Estimated by a model fitted to DFT

{"compound": "P42/mnm MoO2(100) on Pnma NdBO3(100)", "method": "ML-r²SCAN+rVV10", "remark": "this method failed a lab check: work of separation", "work of separation [J/m²]": 1.47}